compound & symmetry & case & functional & remark & result \\
\hline
As2Hg2S12Sr & P63mc & - & ML-r2SCAN+rVV10 & without LO-TO splitting & highest optical phonon frequency at Γ 466 cm-1 \\
NbSn2 on BP(001) & - & - & ML-r2SCAN & - & interface energy 1.3 J/m^2 \\
amorphous CoTaB (atomic ratio Co:Ta:B = 63:8:29) & - & - & ML-r2SCAN & a learned potential made the glass & material density 9.4 g/cm3 \\
Be3Fe5Ga2Si10 & Fm-3m & - & ML-r2SCAN & - & B0 170 GPa \\
Ge/InxAl1−xP (x = 0.375) on In0.25Ga0.75As(001) & - & - & ML-HSE06+SOC & this method failed a lab check & valence band lineup (first layer measured from the second layer) 1.3 eV \\
Lu2O7Ti2 & Fd-3m & - & ML-r2SCAN & - & εs 184 \\
BiOCl(001) with an AgMg(110) overlayer & - & - & ML-r2SCAN+rVV10 & this method failed a lab check & W_sep 0.4 J/m^2 \\
Si1−xGex (x = 0.875)/AlxGa1−xAs (x = 0.9375) on Ge(001) & - & - & ML-HSE06+SOC & this method failed a lab check & conduction band lineup (second layer measured from the first layer) 0.0 eV \\
Au5Ca2P2Ta & P4/mbm & - & ML-r2SCAN & - & formation energy from the elements -0.6 eV atom⁻¹ \\
BiFe3N3Pd20Re & Cmmm & Pd_Fe + Fe_Pd antisite pair, charge: 0 & ML-r2SCAN & - & energy cost of swapping two nearby atoms 0.3 eV \\
Ir12Mo2Ni9Ru3Tc6 & P-3 & - & ML-r2SCAN & - & formation energy from the elements -0.1 eV atom⁻¹ \\
amorphous Hf–Zn–In–O (19.4 at.% Hf, 9.1 at.% Zn, 9.5 at.% In and 62 at.% O) & - & - & ML-r2SCAN+rVV10 & a learned potential made the glass & ΔEf -2.8 eV atom⁻¹ \\